- Ga2MoO4(SeO3)2 in Pnma: ML-r²SCAN shear modulus μ 34 GPa
- LaYCu4 in Cm: ML-r²SCAN bulk modulus B 77 GPa
- (10-11)-oriented V4CAs3 surface in P6_3/mmc: ML-r²SCAN surface energy 1.8 J m-2
- BaNa4Te2H12O13 in P-42m: ML-r2SCAN+rVV10 average electron effective mass 1.1 m0
- Mn4SnRuC2 in P-6m2: ML-r²SCAN bulk modulus B 150 GPa
- (211)-oriented ordered In0.5Ga0.5Se surface in I4/mcm: ML-r2SCAN+rVV10 surface energy 0.4 J m-2
- In0.3125Al0.6875As0.25P0.75/Al0.0625Ga0.9375As on GaAs0.875Sb0.125(001): ML-HSE06+SOC (remark: this method failed a lab check) band offset VBM(first layer) − VBM(second layer) -0.6 eV
- a-Ba2Y2O5 on top of MoTe2 monolayer: ML-r2SCAN with hybrid band edges (remark: a learned potential made the glass; this method failed a lab check) electron tunneling barrier 2.8 eV
- a-Al2O3–crystalline V3AlN4 interface: ML-r²SCAN (remark: a learned potential made the glass) unrelaxed work of adhesion 1.4 J m-2
- YScIn2 in Fm-3m: ML-r²SCAN electron-phonon resistivity at 300 K 27 uOhm cm
- K6TaTl2Pd3Br24 in P2: ML-r2SCAN+rVV10 mh* 5 m0
- CaSe(100) [Fm-3m]/AuSn(10-11) [P6_3/mmc]: ML-r2SCAN+rVV10 (remark: this method failed a lab check) interface separation energy 0.8 J m-2
- Na2SiO3 in Cmc2_1: ML-r²SCAN κL (avg., isotopically pure, 300 K, r2SCAN-BTE) 6 W/mK
- Y6RuSe5 in C2/m: ML-r2SCAN+rVV10 (remark: without LO-TO splitting) highest Γ-point phonon frequency 227 cm^-1
- Ni3C in Pnma, C and Ni on each other's sites, charge: 0: ML-r²SCAN formation energy of a close antisite pair 4.3 eV
- GaAs1−xPx (x = 0.25)/Ge heterostructure, (001) orientation, at the in-plane lattice constant of GaAs: ML-HSE06+SOC (remark: this method failed a lab check) band offset VBM(first layer) − VBM(second layer) -0.6 eV